At the ML model of the study of adsorption in HSE06+D4 (starting from r2SCAN's structures) level, a (11-20)-oriented surface of Tm6NpO12 (R-3) shows a H* adsorption energy ΔE_ads (hybrid DFT, HSE06+D4) of -0.73 eV.
At the ML-BEEF-vdW, on RPBE's structures level, a (20-21)-oriented surface of VZnB (P-6m2) shows an E_ads(H) from BEEF-vdW of -0.76 eV.
At the ML-RPBE level, a (110)-oriented surface of YMo2N3 (P4/mmm) shows an E_ads(H) from RPBE of -0.54 eV.
According to an ML model of the study of adsorption in HSE06+D4 (starting from r2SCAN's structures), a (001)-oriented surface of YbZn2 (Imma) has a ΔE_ads(COOH) at the HSE06-D4 level of -2.20 eV.
According to ML-RPBE, a (001)-oriented surface of YMg2CBi (P4/mmm) has an E_ads(O) from RPBE of -1.29 eV.
According to an ML model of the study of adsorption in HSE06 (starting from r2SCAN's structures), a (100)-oriented surface of RbZr4TiN6 (P2/m) has a DFT-HSE06 adsorption energy of atomic fluorine of -1.77 eV.
At the ML-RPBE level, a (103)-oriented surface of LaCo4HgAs2P4 (I4/mmm) shows an E_ads(H) from RPBE of 0.04 eV.
At the ML-r2SCAN level, a (0001)-oriented surface of Rh3Ir (P6_3/mmc) shows a ΔE_H2O* (r2SCAN) of -0.55 eV.
At the ML-BEEF-vdW, on RPBE's structures level, a (110)-oriented surface of ScSe (P-1) shows an E_ads(O) from BEEF-vdW of -2.47 eV.
According to an ML model of the study of adsorption in HSE06+D4 (starting from r2SCAN's structures), a (20-1)-oriented surface of IrGa2 (Cm) has a S* adsorption energy ΔE_ads (hybrid DFT, HSE06+D4) of -1.22 eV.
At the ML-RPBE level, a (01-12)-oriented surface of CoPtP4 (R-3m) shows an E_ads(H) from RPBE of -0.34 eV.
At the ML-RPBE level, a (100)-oriented surface of PdS2 (Fd-3m) shows a ΔE_ads(OH) at the RPBE level of 0.78 eV.
According to an ML model of the study of adsorption in HSE06 (starting from r2SCAN's structures), a (010)-oriented surface of YTaO4 (P-1) has a ΔE_ads(OH) at the HSE06 level of 2.08 eV.
At the ML-RPBE level, a (111)-oriented surface of LaPd5Ge2 (I4/mmm) shows an E_ads(N) from RPBE of 0.60 eV.
At the ML model of the study of adsorption in HSE06+D4 (starting from r2SCAN's structures) level, a (100)-oriented surface of Ba4As2Te (I-42d) shows a S* adsorption energy ΔE_ads (hybrid DFT, HSE06+D4) of -1.45 eV.
According to ML-RPBE, the (01-18) surface of Sc3Ti4CrN8 (R-3m) has a ΔE_ads(CO) at the RPBE level of -0.63 eV.
According to ML-RPBE, a (010)-oriented surface of YMnB3 (Cmcm) has an E_ads(H) from RPBE of -0.61 eV.
At the ML model of the study of adsorption in HSE06 (starting from r2SCAN's structures) level, the (112) surface of HfV6Ga6 (Immm) shows a ΔE_ads(OH) at the HSE06 level of -1.92 eV.
According to ML-RPBE, a (100)-oriented surface of Cu2GeSe2Te (Imm2) has a ΔE_ads(OH) at the RPBE level of 0.49 eV.
At the ML-RPBE level, a (001)-oriented surface of Ni5Ir4Ag6 (I4/mmm) shows a ΔE_ads(HCOO) at the RPBE level of -0.38 eV.
According to ML-RPBE, the (104) surface of SrPdSn3 (I4mm) has an E_ads(H) from RPBE of 0.20 eV.
According to ML-r2SCAN, the (0001) surface of Ag3Rh3In (P63/m) has a ΔE_CO* (r2SCAN) of -1.67 eV.
According to ML-RPBE, a (11-20)-oriented surface of V2TaCo9 (R3m) has an E_ads(N) from RPBE of -1.22 eV.
According to ML-RPBE, a (21-34)-oriented surface of Cs5K5CaMgO16 (R3) has an E_ads(O) from RPBE of 1.51 eV.
According to ML-RPBE, a (010)-oriented surface of InSbTe (Pm) has an E_ads(O) from RPBE of 0.95 eV.
At the ML model of the study of adsorption in HSE06+D4 (starting from r2SCAN's structures) level, the (11-23) surface of Sr3YPt8 (R3m) shows a ΔE_ads(CO) at the HSE06-D4 level of -2.68 eV.
At the ML-RPBE level, a (11-22)-oriented surface of Zr7MoB16 (P6/mmm) shows an E_ads(N) from RPBE of -1.34 eV.
According to ML-RPBE, the (0001) surface of Y2SiSe (R-3m) has an E_ads(H) from RPBE of -0.45 eV.
At the ML model of the study of adsorption in HSE06 (starting from r2SCAN's structures) level, a (001)-oriented surface of SrHfAl (C2/m) shows a ΔE_ads(H2O) at the HSE06 level of -0.68 eV.
According to an ML model of the study of adsorption in HSE06 (starting from r2SCAN+rVV10's structures), a (31-1)-oriented surface of CaPuO2Br (P2_1/m) has a DFT-HSE06 adsorption energy of atomic sulfur of -0.68 eV.
According to an ML model of the study of adsorption in HSE06+D4 (starting from r2SCAN's structures), a (201)-oriented surface of Mn2NiAl3 (P4/mmm) has an O* adsorption energy ΔE_ads (hybrid DFT, HSE06+D4) of -1.29 eV.
At the ML-r2SCAN level, a (021)-oriented surface of NbCr (Cmmm) shows an E_ads(S) from r2SCAN of -3.48 eV.